These calculated values have been blurred a little, so none is exact

Formula & Space group & Case & Theory & Remark & Result \\
\hline
β-Ga2O3 & C2/m & molybdenum substituting for gallium & approximate HSE06 & - & +2/+1 charge-state transition energy above the VBM 2.06 eV \\
monoclinic ZrO2 & - & 1NN complex of a single Ta atom replacing Zr with the Cl-on-O substitution & approximate HSE06 & - & charge transition level (+4/+2) below the conduction band minimum 4.15 eV \\
hafnon (HfSiO4) & - & one Y atom in place of a host Hf atom and the P_Si substitutional defect on neighbouring sites & approximate HSE06 & - & association energy for P_Si(-1) + Y_Hf(-1) → P_Si–Y_Hf(-2) 0.08 eV \\
alpha-Al2O3 & - & carbon replacing an aluminum atom next to nitrogen replacing an oxygen atom & approximate HSE06 & - & binding energy (positive if they attract) (between neutral defects) 4.4 eV \\
GeO2 & P3121 & P on interstitial sites, q = -1, α-quartz & approximate r2SCAN & In r2SCAN a form with the displaced host atom further from the guest, or the host further rearranged, lies up to 0.3 eV below the lowest compact form & energy barrier for diffusion (excluding formation) (in all three dimensions) 2.05 eV \\
bixbyite In2O3 & Ia-3 & O atom at an interstitial site & approximate HSE06 & - & 0/-2 level relative to the VBM 2.07 eV \\
zircon, ZrSiO4 & - & interstitially diffusing H, q = +1 & approximate HSE06 & - & migration barrier (along [0 0 1]) 0.32 eV \\
Hf0.5Zr0.5O2 in hafnia's polar orthorhombic form, with Hf and Zr in alternate (001) planes & - & single H interstitial and Si occupying one Hf site on neighbouring sites & approximate HSE06 & - & +1/-1 level, VBM-referenced 3.65 eV \\
hexagonal GaN & - & C_Ga substitutional defect and F on the N sublattice on neighbouring sites & approximate HSE06 & - & pair binding energy (C_Ga(+1) + F_N(+1) → C_Ga–F_N(+2)) 1.58 eV \\
α-quartz SiO2 & - & Ga_Si-Na_i pair & approximate HSE06 & - & binding energy (positive if they attract) (Ga_Si(0) + Na_i(+1) → Ga_Si–Na_i(+1)) 0.31 eV \\
InGaZnO4 & P2/m & 1NN complex of the Mg_Zn substitutional defect with N on the O sublattice, an ordered alloy & approximate HSE06 & - & ε(0/-1) − E_V 1.65 eV \\
4H-SiC & - & complex of Ti substituting for Si and a missing Si atom & approximate HSE06 & Ti_Si–v_Si(0) can rearrange into a lower defect; Ti_Si–v_Si can rearrange into a lower defect; v_Si can rearrange into a lower defect & binding energy of the neutral pair 0.01 eV \\
monoclinic HfO2 & P21/c & Si on the Hf sublattice in the first coordination shell of La at a site normally held by Hf & approximate HSE06 & - & pair binding energy at total charge 0 1.27 eV \\
bulk hexagonal BN & - & nearest-neighbour configuration of one Be atom in place of a host B atom and a vacant N site & approximate HSE06 & - & complex binding energy for total charge -1 1.51 eV \\
zinc-blende GaAs & - & single H interstitial paired with S occupying one As site at nearest-neighbour distance & approximate HSE06 & - & fixed-charge binding energy (q = +2) -0.56 eV \\
wurtzite AlN & P63mc & single Y atom replacing Al immediately neighbouring Sc on the Al sublattice & approximate HSE06 & - & binding energy (positive if they attract) (Sc_Al(0) + Y_Al(+1) → Sc_Al–Y_Al(+1)) -0.25 eV \\